{"formula": "Na5Bi(P2O7)2", "sg": "P-1", "xc": "ML-r2SCAN", "energy separation between the two highest valence bands [eV]": 0.016}
{"formula": "BV3O9", "sg": "C2/c", "case": "vanadium-on-B antisite defect", "xc": "ML-HSE06", "remark": "further charges may be stable", "E_CBM - E(+/0) [eV]": 1.39}